Approximate values from a learned model for known or invented materials (not first-principles results).

Calculations on W2Bi5HoO15 (space group C2, monoclinic) with ML-HSE06 (remark: 4f levels left out) yield a predicted bandgap of 3.6 eV.
With an ML model of an optimally tuned hybrid with spin-orbit coupling, we obtain for InSb7As8O32 (space group Cm, monoclinic) a predicted bandgap of 4.8 eV.
Calculations on Ga3Zn9W2 (space group P-3m1, trigonal) with ML-HSE06 yield a predicted bandgap of 0.0 eV.
Calculations on Al2Ba2Te5 (space group Cmc21, orthorhombic) with ML-HSE06 with spin-orbit coupling yield a predicted bandgap of 1.8 eV.
With ML-HSE06, we obtain for YLi3Cl6 (space group R-3, rhombohedral) a predicted bandgap of 6.6 eV.
Calculations on W2Fe8Sr2Ba4O23 (space group I-42d, tetragonal) with ML-HSE06 yield a predicted bandgap of 0.8 eV.
Calculations on EuGa3B4O12 (space group C2, monoclinic) with ML-HSE06 yield a predicted bandgap of 2.8 eV.
With ML-HSE06, we obtain for NiBiMn2O6 (space group Fm-3m, cubic) a predicted bandgap of 0.0 eV.
Calculations on ordered Ba0.75Ca0.25S (space group P4/mmm, tetragonal) with ML-DD-r2SCANH yield a predicted bandgap of 3.7 eV.
With ML-HSE06, we obtain for Ba2Zn2TiN4 (space group P42/mcm) a predicted bandgap of 2.0 eV.
With ML-HSE06, we obtain for NaCoPtO4 (space group P-1) a predicted bandgap of 3.4 eV.
Calculations on Cu2BaO2 (space group I41/amd, tetragonal) with ML-HSE06 yield a predicted bandgap of 2.7 eV.
Calculations on SnSrF4 (space group P4/mmm, tetragonal) with ML-HSE06 yield a predicted bandgap of 4.3 eV.
Calculations on PdCs2GeCl6 (space group R3, rhombohedral) with ML-HSE06 with spin-orbit coupling yield a predicted bandgap of 1.8 eV.
With ML-HSE06, we obtain for HgGe2Si2Se7 (space group P-1) a predicted bandgap of 2.1 eV.
With ML-DD-r2SCANH with spin-orbit coupling, we obtain for Ga4Y6Ca8Ge5O33 (space group P1, triclinic) a predicted bandgap of 6.7 eV.
With ML-HSE06, we obtain for H20C27S4N6 (space group I4mm, tetragonal) a predicted bandgap of 2.4 eV.
With ML-HSE06, we obtain for Mg8Mn7LiS16 (space group Cm, monoclinic) a predicted bandgap of 3.2 eV.
With ML-HSE06, we obtain for Sn2GaKF8 (space group P-1, triclinic) a predicted bandgap of 4.8 eV.
Calculations on NiSrGeSe2S2 (space group P1, triclinic) with an ML model of an optimally tuned hybrid with spin-orbit coupling yield a predicted bandgap of 2.1 eV.
With ML-HSE06, we obtain for RuBa2TlO6 (space group P21/c, monoclinic) a predicted bandgap of 1.8 eV.
Calculations on BeScLi4RbI6Cl4 (space group P-1, triclinic) with ML-HSE06 yield a predicted bandgap of 3.6 eV.
Calculations on BeNaN (space group P21/c, monoclinic) with ML-DD-r2SCANH yield a predicted bandgap of 4.0 eV.
Calculations on GaCoCu2O4 (space group P-3m1, trigonal) with ML-HSE06 yield a predicted bandgap of 2.6 eV.
Calculations on Pb6Sb6S17 (space group Pm, monoclinic) with ML-HSE06 with spin-orbit coupling yield a predicted bandgap of 1.3 eV.
With ML-HSE06, we obtain for Cu5KAs3O13 (space group P-1, triclinic) a predicted bandgap of 3.6 eV.
Calculations on Rh2BiAsTe2 (space group P21, monoclinic) with ML-HSE06 yield a predicted bandgap of 0.4 eV.
Calculations on Au3HSe2O8 (space group C2/m) with ML-HSE06 yield a predicted bandgap of 2.0 eV.
With ML-HSE06, we obtain for Ca2BiVO6 (space group Cmc21) a predicted bandgap of 4.3 eV.
With ML-HSE06, we obtain for V3TlZn2O8 (space group R-3, rhombohedral) a predicted bandgap of 2.9 eV.
Calculations on Ho2Ca5Sb2Te2S3 (space group P-1, triclinic) with ML-DD-RSH-CAM with spin-orbit coupling (remark: 4f levels left out) yield a predicted bandgap of 1.0 eV.
With ML-HSE06, we obtain for GeTi2O6 (space group Pnma, orthorhombic) a predicted bandgap of 4.2 eV.